Predictions of a model fitted to DFT

formula; symmetry; functional; result
Y2Rh3Ge (yttrium rhodium germanide); P-3m1; ML-DFT-r2SCAN; unscreened Drude plasma energy 3.50 eV
Cr3Se8 (chromium selenide); R-3; ML-DFT-r2SCAN; C12 30 GPa
Cr7ThTiSn8P7O48; C2; ML-r2SCAN+U; magnetization 0.028 T
La5AuAg4; P4/mmm; ML-DFT-r2SCAN; imaginary part of the dielectric constant due to interband transitions at 0.5 eV 40.8
intermetallic V3Co2Mn; P4/mmm; ML-DFT-r2SCAN; minimum unscreened plasma frequency 2.99 eV
Cs2Ca(SeO3)2; R-3m; ML-DFT-r2SCAN; optical polarizability 19.4 Å³ per formula unit
intermetallic GaNbIr2; P4/mmm; ML-DFT-r2SCAN; lowest volume plasmon energy Ep 17.6 eV
Y5Ge2B8; P4/mbm; ML-DFT-r2SCAN; maximum plasma frequency 2.95 eV